Approximate values from a learned model for real and hypothetical materials

compound  symmetry  method  magnetic moment per atom [Bohr magnetons per atom]
Ag2BeSe4Sn  P4/m, #83  ML-HSE06 hybrid DFT  0.000